ML-HSE06 hybrid DFT gives TlBiMg2O6 (space group #146) a predicted electronic band gap of 1.96 eV.

an ML model of a dielectric-dependent hybrid with spin–orbit coupling gives a KTaO3/PbHfxGe1−xO3 (x = 0.25) heterostructure on PbHf0.25Ti0.75O3(001) (remark: this method failed a lab check) a valence band offset E_v(KTaO3) − E_v(PbHf0.25Ge0.75O3) of -0.92 eV.